# Output of a DFT surrogate for possibly hypothetical materials (not simulated directly)

We ran ML-r2SCAN with HSE06 band edges on La-site Ca in La6 Mo1 O12 (R-3) (at the chemical potential limit most favorable to the defect) (remark: further charges may be stable) and found that its formation energy for EF in the middle of the band gap is 0.75 eV. When Ir (111) on a Sr-ended SrHfO₃ (010) substrate is calculated with ML-r2SCAN+rVV10 with HSE06 band edges, the n-type barrier height is 2.98 eV. We ran ML-r2SCAN, quasi-harmonic to first order on B4 Ir6 Y1 (P6/mmm) and found that its mean linear thermal expansion coefficient at room temperature from r2SCAN is 6.1 ×10⁻⁶ K⁻¹. When a (101)-oriented Al1 O5 Sc1 Sr2 surface (P1) (from the bulk band edges) is calculated with ML-DFT-HSE06, the IP is 5.50 eV. When Ca2 Ga12 Ir2 Mg1 Tb15 (Imm2) is calculated with ML-DFT-r2SCAN, the incompressibility is 66 GPa. We ran ML-HSE06+SOC on InP/Hg₀.₀₆₂₅Zn₀.₁₂₅Cd₀.₈₁₂₅Se on a (001) InP substrate (remark: this method failed a lab check) and found that its Ec(Hg₀.₀₆₂₅Zn₀.₁₂₅Cd₀.₈₁₂₅Se) - Ec(InP) is -0.33 eV. We ran ML-r2SCAN with hybrid band edges on the amorphous Y₀.₇Sc₀.₃O₁.₂₉N₀.₁₄–ML WS₂ interface (remark: a learned potential made the glass; this method failed a lab check) and found that its conduction band discontinuity (Y₀.₇Sc₀.₃O₁.₂₉N₀.₁₄ minus WS₂) is 2.93 eV. When a (10-12)-oriented Ag2 S2 Sr1 surface (P-3m1) is calculated with ML-DFT-r2SCAN, the IP is 4.74 eV. We ran ML-DFT-r2SCAN on melt-quenched amorphous Si₀.₄₆Y₀.₃₃Sc₀.₂₁O₁.₇₃ (remark: a learned potential made the glass) and found that its energy of formation is -3.38 eV per atom. When Cr on an AlGaN₂ (10-10) substrate is calculated with ML-r2SCAN with HSE06 band edges (remark: this method failed a lab check), the n-type barrier height is 1.68 eV. When the (010) surface of Ca2Zn18NiRu3 (C2/c) is calculated with ML-DFT-r2SCAN, the workfunction is 3.89 eV. We ran ML-r2SCAN with hybrid band edges on amorphous Zn0.6Y0.4O1.2 on 4H-SiC (remark: a learned potential made the glass; this method failed a lab check) and found that its conduction band discontinuity (Zn₀.₆Y₀.₄O₁.₂ minus 4H-SiC) is -1.13 eV. When the (001) surface of TbFe4Te8 (I4/mmm) is calculated with ML-RPBE, the E_ads of OH (RPBE) is 0.16 eV. When cubic CaF₂ (111) with a tetragonal BiOF (001) overlayer is calculated with ML-r2SCAN+rVV10 with HSE06 band edges, the Ev(BiOF) - Ev(CaF₂) is 2.03 eV. We ran ML-DFT-r2SCAN on Ac1 Mo2 N9 W4 (Cm) and found that its shear modulus is 111 GPa. We ran ML-r2SCAN+rVV10 on ML PtS₂ in contact with WSi₂ (110) and found that its unrelaxed interfacial cleavage energy is 1.43 J m-2. We ran ML-r2SCAN with HSE06 band edges on SrSi on a β-Ga₂O₃ (-201) substrate (remark: this method failed a lab check) and found that its n-type barrier height is -0.33 eV. When La4Y12Cu39Si2C14 (Cmmm) is calculated with ML-DFT-r2SCAN, the shear modulus is 55 GPa. When In3 Mn3 N4 Nb6 P9 (Pmma) is calculated with ML-DFT-r2SCAN, the E_form is -0.78 eV per atom. When Ba2 Ca2 Cu1 H10 Pt1 (Pmc2₁) is calculated with ML-DFT-r2SCAN (remark: without LO-TO splitting), the highest phonon wavenumber at q = 0 (without LO–TO splitting) is 1770 cm⁻¹. We ran ML-r2SCAN+rVV10 on Ga2 Ge1 Li2 S6 (Fdd2) and found that its predicted VBM–CBM gap is 3.01 eV. When interstitial O in Ca3TeO6 (Pnnm) is calculated with ML-r2SCAN with HSE06 band edges (remark: further charges may be stable), the E(1+/0) - E_VBM is 1.18 eV. When AgMg (110) on a LiTaO₃ (11−20) substrate is calculated with ML-r2SCAN+rVV10 with HSE06 band edges, the n-type barrier height is 0.80 eV. We ran ML-r2SCAN+rVV10 on a learned potential's paths on Te migration by the vacancy mechanism in NbTe2 (C2/m) (path: the easiest) and found that its activation barrier for hopping is 1.03 eV.